In place of calculations or measurements, all entries below give a machine-learned model's estimate of what the named method would yield. Some random noise has been added.

The surrogate DFT-HSE06 value of the stepwise interstitial binding energy for the vacancy-dopant cluster BeV in diamond cubic Si after capturing the Mo interstitial (remark: all defects neutral) is about 2.8 eV.
The surrogate DFT-HSE06 functional places the sequential binding energy (energy with which the preformed neutral cluster holds one further neutral interstitial) for the complex formed when an extra Zr atom between lattice sites joins a vacancy with four Sb on neighbouring lattice sites in diamond-cubic Ge (Fd-3m) at 1.2 eV.
With exchange and correlation described by surrogate DFT-r2SCAN, the interfacial work of separation (both surfaces relaxed, impurity retained by the one that binds it more strongly) for a layer of Sn(100) on a substrate of rock salt-structured SrO(110) with Cr at 5.4 atoms per nm² sandwiched between them (remark: not checked against measurements) is about 1.17 J m⁻².
Question: For a layer of Sb(0001) on a substrate of Mo-terminated cubic perovskite-structured SrMoO₃(001) with P impurities at 1.4e15 cm⁻² sandwiched between them (remark: not checked against measurements), what is the relaxed work of adhesion in surrogate DFT-r2SCAN? Answer: about 0.31 J m⁻².
Note that the surrogate DFT-r2SCAN relaxed work of separation (impurity left on the energetically preferred surface) for the Ta(110)-on-TiAl-terminated antiperovskite-structured Ti₃AlN(001) interface carrying 4.5 atoms of N per square nanometre (remark: not checked against measurements) is 3.1 J m⁻².
As for the interface between Bi(0001) and niobium monoxide-structured NbO(110) containing a sheet density of 5.0e14 Mn atoms per cm² (remark: this method has passed no lab check, and failed one on pairs that react), the film-substrate work of separation (including relaxation, with the impurity remaining on the surface where it is more stable) with surrogate r2SCAN+rVV10 comes out at 2.29 J m⁻².
Applied to a monovacancy with three B and one S substituted in its first shell in diamond-cubic Ge (Fd-3m) (remark: all defects neutral), surrogate DFT-HSE06 gives the total binding energy as about 2.5 eV.
The surrogate DFT-r2SCAN value of the work of adhesion (energy per area to part the interface into relaxed surfaces, leaving the impurity where the energy is lower) for Os(0001) on δ-MoN-structured MoN(101̄0) with O at an areal density of 11.6 nm^-2 where the two meet (remark: not checked against measurements) is 1.1 J m⁻².
